Calculated results with some random noise added

Compound  Symmetry  System  Functional  Remark  Result
HfSiO4  I41/amd  Al on Si's site next to B on Si's site  approximate HSE  Al_Si–B_Si can rearrange into a lower defect  binding energy (positive if they attract) (Fermi level at the conduction band's bottom) -0.73 eV
bixbyite scandia  Ia-3, no. 206  vacancy-assisted diffusion of substitutional Cl on O sites, q=+1  approximate HSE  At the lowest form or the saddle a carrier is only weakly bound, and spreads over much of the supercell  migration barrier (in all three dimensions) 2.58 eV